Estimated by a model fitted to DFT

estimated r2SCAN+rVV10 gives face-centered cubic Pb(111) on a tetragonal SrGa4(101) substrate a work of separation of 1.2 J m⁻². estimated r2SCAN+rVV10 gives cubic BaF2(111) on a rhombohedral RbLaS2(0001) substrate a work of separation of 0.2 J m⁻². estimated r2SCAN+rVV10 predicts that A15 Nb3Te(111) on a hexagonal GaS(0001) substrate (remark: this method failed a lab check: work of separation) has a work of separation of 1 J m⁻². estimated r2SCAN+rVV10 predicts that tetragonal V3B2(201) on a cubic Li2S(110) substrate (remark: this method failed a lab check: work of separation) has a work of separation of 1.6 J m⁻². estimated r2SCAN+rVV10 gives tetragonal Sr3Ti2O7(001) on a triclinic CaGe2O5(010) substrate a work of separation of 0.6 J m⁻². estimated r2SCAN+rVV10 predicts that D0a Cu3Al(021) on an AlB2-type ThNi2(10-11) substrate has a work of separation of 2.9 J m⁻². estimated r2SCAN+rVV10 predicts that hexagonal TiB2(0001) on a tetragonal W2B(211) substrate has a work of separation of 6 J m⁻². estimated r2SCAN+rVV10 predicts that TaN(10-11) (P-6m2) on a cubic ScPt(110) substrate has a work of separation of 3.3 J m⁻². estimated r2SCAN+rVV10 gives Pnnm CrB4(100) on R32 Ni3S2(10-11) a work of separation of 3.4 J m⁻². estimated r2SCAN+rVV10 predicts that cubic PtSn2(111) on a trigonal La2O3(01-11) substrate (remark: this method failed a lab check: work of separation) has a work of separation of 0.7 J m⁻². estimated r2SCAN+rVV10 predicts that tetragonal Mo2N(101) on a tetragonal Mo5Ge3(100) substrate has a work of separation of 3.8 J m⁻². estimated r2SCAN+rVV10 predicts that hexagonal Mg(10-11) on a tetragonal Ta2Se(001) substrate has a work of separation of 0.6 J m⁻². estimated r2SCAN+rVV10 gives orthorhombic Zr3AlN(021) on a hexagonal ScB2(10-11) substrate a work of separation of 3.6 J m⁻². estimated r2SCAN+rVV10 predicts that orthorhombic SrN6(001) on a trigonal ZrS2(0001) substrate has a work of separation of 0.2 J m⁻². estimated r2SCAN+rVV10 gives P4/nmm PrSF(001) on F-43m TiNiSn(100) a work of separation of 1.9 J m⁻². estimated r2SCAN+rVV10 gives Fm-3m ZrB12(110) on I-43m Pd16S7(110) a work of separation of 3.2 J m⁻². estimated r2SCAN+rVV10 predicts that cubic SrPd2(111) on a hexagonal Cr2AlC(0001) substrate has a work of separation of 2.8 J m⁻². estimated r2SCAN+rVV10 gives I41md TaP(001) on P4mm BaTiO3(110) (remark: this method failed a lab check: work of separation) a work of separation of 2.5 J m⁻². estimated r2SCAN+rVV10 gives tetragonal WSi2(110) on a hexagonal LaZn5(0001) substrate a work of separation of 3.2 J m⁻². estimated r2SCAN+rVV10 predicts that hexagonal AlB2(0001) on a cubic GeTe(110) substrate (remark: this method failed a lab check: work of separation) has a work of separation of 0.8 J m⁻². estimated r2SCAN+rVV10 predicts that MgCu2-type YNi2(110) on a cubic MgAu(110) substrate has a work of separation of 2.6 J m⁻². estimated r2SCAN+rVV10 predicts that H-phase Ti2AlN(0001) on a rhombohedral RbDyS2(0001) substrate (remark: this method failed a lab check: work of separation) has a work of separation of 0.4 J m⁻². estimated r2SCAN+rVV10 gives hexagonal Ta5N6(0001) on a CrSi2-type NbGe2(0001) substrate a work of separation of 3.1 J m⁻². estimated r2SCAN+rVV10 gives P42/mnm IrO2(110) on P4/nmm TaMoN(001) a work of separation of 3.5 J m⁻². estimated r2SCAN+rVV10 gives rhombohedral TlSbTe2(01-12) on a cubic Ge(111) substrate a work of separation of 1.1 J m⁻². estimated r2SCAN+rVV10 predicts that Fd-3m YIr2(110) on Cmcm BaPd(010) has a work of separation of 2.3 J m⁻². estimated r2SCAN+rVV10 predicts that the Rh(001)–WC-ended W2C(110) (ζ-Fe2N structure) interface (remark: this method has passed no lab check, and failed one on pairs that react) has a work of separation of 5.2 J m⁻². estimated r2SCAN+rVV10 gives Fd-3m LaMg2(111) on Pnnm InS(101) (remark: this method failed a lab check: work of separation) a work of separation of 2.3 J m⁻². estimated r2SCAN+rVV10 gives monoclinic CoGe(001) on a cubic VH2(111) substrate a work of separation of 2.8 J m⁻². estimated r2SCAN+rVV10 predicts that trigonal SnS2(0001) on a rhombohedral RbTbSe2(0001) substrate has a work of separation of 0.3 J m⁻². estimated r2SCAN+rVV10 gives B3 BeTe(111)B on a hexagonal PbI2(0001) [4H polytype] substrate a work of separation of 0.1 J m⁻². estimated r2SCAN+rVV10 predicts that hexagonal ScTe(10-10) on a tetragonal Mn2Au(110) substrate has a work of separation of 0.9 J m⁻².